crystal & symmetry & case & method & remark & (0/−) CTL above the VBM [eV] \\
\hline
Ba3Nb2Zn6W3O23 & Pmn21 & N on O's site & ML-r²SCAN with HSE06 band edges & further charges may be stable & 1.46 \\
Ag3VS4 & C2/c & N on S's site & ML-r²SCAN+rVV10 with HSE06 band edges & further charges may be stable & 0.31 \\
aluminum arsenate & P3₁21 & Ge incorporated on the As sublattice & ML-DFT-HSE06 & further charges may be stable & 1.88 \\
Cs3PO4 & Pnma & interstitial Cs & ML-r²SCAN with HSE06 band edges & further charges may be stable & 5.14 \\
Li₄Ca₂MgSi₂N₆ & C2/m & N vacancy defect & ML-r²SCAN with HSE06 band edges & further charges may be stable & 3.97 \\
strontium metasilicate & C2/c & Al incorporated on the Si sublattice & ML-DFT-HSE06 & further charges may be stable & 1.33 \\
Y3CoO6 & R-3 & interstitial Y & ML-DFT-HSE06 & further charges may be stable & 3.18 \\
C₄S₆ & P2₁/c & C vacancy defect & ML-r²SCAN+rVV10 with HSE06 band edges & further charges may be stable & 2.06 \\